- LaY2Pd3 (space group P4/mmm): ML-r²SCAN compression modulus 86 GPa
- ZrSiS–h-BN monolayer interface: ML-r²SCAN+rVV10 unrelaxed interfacial cleavage energy 0.28 J/m2
- Bi4CdS7 (space group P-3m1): ML-HSEsol (remark: without LO-TO splitting) highest-frequency Γ mode without LO–TO splitting 283 1/cm
- a-AlGeSi (atomic ratio Al:Ge:Si = 16:41:43): ML-r²SCAN+rVV10 (remark: a learned potential made the glass) mass per unit volume 4.21 g/cm3
- WMoS4 (space group P-3m1), vacancy on the S sublattice: ML-r²SCAN+rVV10 with HSE06 band edges (remark: further charges may be stable) (0/1-) defect level above the top of the valence band 0.87 eV
- amorphous Si21Ge16Te49Se14: an ML model of a learned potential density (d) 4.37 g/cm3
- PdTe deposited on Cd2SeTe(110): ML-r²SCAN interface energy 0.55 J/m2
- Nb2SiS10 (space group P2_12_12), Se-on-S substitution: ML-r²SCAN+rVV10 with HSE06 band edges (remark: further charges may be stable) (0/1-) defect level above the top of the valence band 2.00 eV